Predictions of a model fitted to DFT.

crystal & method & remark & VBO (LaAl₀.₅In₀.₅O₃ relative to NaTaO₃) [eV] \\
\hline
LaAl0.5In0.5O3/NaTaO3 on LSAT(001) & an ML model of a dielectric-dependent hybrid+SOC & this method failed a lab check & 0.3 \\